Estimates for ideal, clean interfaces

| Compound | Functional | Remark | W$_{sep}$ [J/m²] |
|---|---|---|---|
| Ti(0001)/B-terminated ReB$_2$(0001) | estimated r²SCAN+rVV10 | this method has passed no lab check, and failed one on pairs that react | 7.3 |
| TaP(001) (I4$_1$md)/VB(010) (Cmcm) junction | estimated r²SCAN+rVV10 | - | 5.23 |
| CrO$_2$(100) (P4$_2$/mnm)/Ti$_8$C$_5$(01$\bar{1}$2) (R$\bar{3}$m) junction | estimated r²SCAN+rVV10 | - | 3.91 |
| ScB$_2$(11$\bar{2}$0) (P6/mmm)/Tm$_2$O$_2$S(01$\bar{1}$1) (P$\bar{3}$m1) junction | estimated r²SCAN+rVV10 | this method failed a lab check: work of separation | 1.96 |
| I41/amd WB(001) on C2/m Ga4GeO8(001) | estimated r²SCAN+rVV10 | this method failed a lab check: work of separation | 1.52 |
| NdPt$_2$(111) (Fd$\bar{3}$m)/Hf$_2$Ge(112) (I4/mcm) junction | estimated r²SCAN+rVV10 | - | 4.06 |
| HfTe$_3$(001) (P2$_1$/m)/SrGd$_2$O$_4$(001) (Pnma) junction | estimated r²SCAN+rVV10 | this method failed a lab check: work of separation | 0.53 |
| NdSe(100) (Fm$\bar{3}$m)/CdS(110) (F$\bar{4}$3m) junction | estimated r²SCAN+rVV10 | this method failed a lab check: work of separation | 0.95 |
| P6222 NbSi2(0001) on Pm-3m PaIr3(100) | estimated r²SCAN+rVV10 | - | 5.05 |
| TiAl$_3$(112) (I4/mmm)/Nb$_2$GaC(0001) (P6$_3$/mmc) junction | estimated r²SCAN+rVV10 | - | 4.19 |
| Au(111) (Fm$\bar{3}$m)/Zr$_2$InN(10$\bar{1}$0) (P6$_3$/mmc) junction | estimated r²SCAN+rVV10 | - | 2.43 |
| Zr(0001) (P6$_3$/mmc)/K$_2$O(110) (Fm$\bar{3}$m) junction | estimated r²SCAN+rVV10 | this method failed a lab check: work of separation | 1.69 |
| I4/mmm Dy2O2Te(103) on P63/mmc CaIn2P2(10-10) | estimated r²SCAN+rVV10 | - | 0.68 |
| KYS$_2$(10$\bar{1}$4) (R$\bar{3}$m)/CaSnO$_3$(10$\bar{1}$4) (R$\bar{3}$) junction | estimated r²SCAN+rVV10 | - | 0.95 |
| Cu$_3$Au(111)/CaWO$_4$(001) | estimated r²SCAN+rVV10 | this method failed a lab check: a work of adhesion's change between two substrates | 0.46 |
| Ti$_2$O$_3$(01$\bar{1}$2) (R$\bar{3}$c)/V$_3$Sn(110) (Pm$\bar{3}$n) junction | estimated r²SCAN+rVV10 | - | 3.64 |